Rough figures, taken from calculations and perturbed at random

Task: estimate the approximate HSE06 result for Y on the Hf sublattice paired with the O vacancy at nearest-neighbour distance in m-HfO2.
Answer: +1/0 charge-state transition energy above the VBM 3.79 eV